| formula | space group | case | theory | remark | result |
|---|---|---|---|---|---|
| YTmSe₃ | #160 | (Tm_Y + Y_Tm) defect complex, charge: 0 | ML-r2SCAN+rVV10 | - | energy to exchange two nearby atoms -0.13 eV |
| Y2Cu | P63/mmc | - | ML-DFT-PBEsol | - | shear modulus 20.2 GPa |
| Al₂GeSe | #166 | neutral Se monovacancy, under selenium-rich conditions | ML-r2SCAN+D4 | - | formation energy 4.00 eV |
| NdPdGa₂ | #63 | - | ML-DFT-r2SCAN | - | bulk modulus 94 GPa |
| amorphous As57Si9Se21S13 | - | - | ML-r2SCAN+D3 | a learned potential made the glass | estimated gap without tail states 1.60 eV |
| rhombohedral Ca₂PI(0001)/tetragonal TbPO₄(100) | - | - | ML-r2SCAN+rVV10 | this method failed a lab check | work of separation 0.32 J/m² |
| RbNbWO₆ | #146 | - | ML-DFT-HSE06 | - | electronic permittivity 3.97 |
| FeAs2 | Pnnm | C on As's site | ML-r2SCAN with HSE06 band edges | further charges may be stable | transition level above valence band (0/-1) 0.90 eV |
| PtAuInTe3 | Cmcm | (010) surface | ML-r2SCAN+rVV10 | - | work function 4.75 eV |
| Ba₂SnPd₄ | #59 | neutral Pd monovacancy, under palladium-rich conditions | ML-DFT-r2SCAN | - | formation energy 0.78 eV |
| a-SiO₂/(U,Y)O_x/a-HfO₂ (U:Y = 50:50 in the interlayer) | - | - | ML-DFT-r2SCAN | a learned potential made the glass; this method failed a lab check; the HfO2 is largely crystalline | threshold shift -0.212 V |
| Sc3Ga4Cu15O16 | P3m1 | - | ML-DFT-r2SCAN | - | shear modulus 37.1 GPa |
| HgIn₂Ga₂As₄S | #160 | H interstitial | ML-DFT-HSE06 | further charges may be stable | transition level above valence band (+1/0) 0.54 eV |
| ZrO₂ (zirconia) | #225 | (331) facet, from the bulk band edges | ML-DFT-r2SCAN | - | ionization energy 6.18 eV |
| monolayer WSSe (S side down) on NbN(100) | - | - | ML-r2SCAN+rVV10 with HSE06 band edges | this method failed a lab check | electron barrier 0.31 eV |
| amorphous As₃₈Sb₅Se₅₇ | - | - | ML-r2SCAN+D3 | a learned potential made the glass | formation energy -0.03 eV/atom |
| (001)-oriented Sr₂SnS₄ surface | #11 | from the bulk band edges | ML-DFT-r2SCAN | - | ionization energy 4.46 eV |
| F-43m GaN(110) on P21/m HfTe3(001) | - | - | ML-r2SCAN+rVV10 | this method failed a lab check | work of separation 0.45 J/m² |
| PdSiO₄ | #10 | - | ML-r2SCAN, quasi-harmonic to first order | - | mean linear thermal expansion at 300 K by r2SCAN 5.6 10⁻⁶/K |
| SnSe(010) [Cmcm]/hexagonal CdSe(0001)A heterojunction | - | - | ML-r2SCAN+rVV10 with HSE06 band edges | - | valence offset (film less substrate) 1.04 eV |
| BiCrO₃ (bismuth chromite) | #26 | - | ML-r2SCAN, averaged at 300 K, over all directions | - | mean hole mass 2.48 mₑ |
| K3Ca6PuSbO12 | Fm-3m | - | ML-DFT-r2SCAN | - | formation energy -2.76 eV/atom |
| amorphous Al₀.₄₉Si₀.₃₈Sr₀.₁₃O₁.₆₂₅ | - | - | ML-DFT-r2SCAN | a learned potential made the glass | static dielectric constant 6.92 |
| La4RhIn12 | Im-3m | - | ML-DFT-r2SCAN | - | shear modulus 39.8 GPa |
| Ba₂Ca₂BiSbS | #107 | - | ML-r2SCAN+rVV10 | without LO-TO splitting | highest zone-center phonon frequency 357 cm-1 |
| trigonal CaMg₂N₂(0001)/cubic Ge(110) heterojunction | - | - | ML-r2SCAN+rVV10 with HSE06 band edges | - | valence offset (film less substrate) -0.72 eV |
| (110)-oriented Mg₃Hg₂Te₅ surface | #119 | from the bulk band edges | ML-DFT-HSE06 | - | ionization energy 5.76 eV |
| In0.875Al0.125As0.8125P0.1875/In0.0625Al0.625Ga0.3125As0.1875Sb0.8125 on In0.375Ga0.625As(001) | - | - | ML-HSE06 with spin–orbit coupling | this method failed a lab check | electron barrier from the first layer into the second 0.78 eV |
| Si13.5Sc12.8Ta5.2Ti3.1O65.4 glass | - | - | ML-DFT-r2SCAN | a learned potential made the glass | estimated gap with tail states 3.49 eV |
| GaSn₂O₄ | #44 | - | ML-DFT-r2SCAN | - | formation energy -1.62 eV/atom |
| Rb₃Mg₂CuF₉ | #164 | - | ML-DFT-r2SCAN | - | mean electron effective mass 19.3 m_e |
| AgZn₂InSe₄ | #121 | - | ML-DFT-r2SCAN | - | static dielectric constant 10.4 |